Fm-3m Tl2PtCl6(100) on Cmcm SnSe(010) by ML-r2SCAN+rVV10 with HSE06 band edges => ΔE$_v$ (Tl$_2$PtCl$_6$ relative to SnSe) -2.27 eV
hexagonal WN(10$\bar{1}$0) contact on orthorhombic CaBr$_2$(100) by ML-r2SCAN+rVV10 with HSE06 band edges (remark: this method failed a lab check) => electron Schottky barrier 3.40 eV
TaCo$_2$Ga on a GaAs(100) substrate by ML-r2SCAN with HSE06 band edges (remark: this method failed a lab check) => electron Schottky barrier 0.55 eV
Hf$_2$P$_3$PbO$_{10}$(001) surface (I4/mmm, #139) by ML-r2SCAN meta-GGA => surface energy 0.32 J m-2
Sr$_6$CaZr(BO$_3$)$_6$ (R$\bar{3}$, #148), substitutional aluminum on the zirconium site by ML-HSE06 hybrid DFT (remark: further charges may be stable) => (1-/0) charge transition level above the VBM 0.74 eV
Ca$_{12}$Ti$_4$Si$_3$P$_5$ (P4/mmm, #123), neutral silicon-site vacancy, Si-rich by ML-r2SCAN meta-GGA => formation energy E$_f$ 2.84 eV
InP–Cd$_x$Mg$_{1-x}$Se (x = 0.3125) heterointerface, pseudomorphic on InP(001) by ML-HSE06+SOC (remark: this method failed a lab check) => ΔE$_v$ (InP relative to Cd$_{0.3125}$Mg$_{0.6875}$Se) 0.92 eV
BeAs2 (P21/c), temperature: 300 by ML-r2SCAN+rVV10 => average lattice thermal conductivity κ$_L$ at room temperature without isotope scattering (Boltzmann transport equation, r2SCAN) 45 W/m·K
TiO$_2$ (Pbca, #61), substitutional platinum on the titanium site by ML-r2SCAN with HSE06 band edges (remark: further charges may be stable) => (1-/0) charge transition level above the VBM 3.17 eV
CrGa$_2$O$_6$ (P2$_1$/c, #14) by ML-r2SCAN meta-GGA (remark: without LO-TO splitting) => top zone-centre optical mode 855 cm⁻¹
Ni$_3$Al electrode on a-ZrO$_2$ by ML-r2SCAN meta-GGA (remark: a learned potential made the glass) => work of adhesion W$_{ad}$ for rigid separation 2.04 J m-2
TiPtAu$_2$ (Cmcm, #63), neutral gold-site vacancy, Au-rich by ML-r2SCAN meta-GGA => formation energy E$_f$ 0.90 eV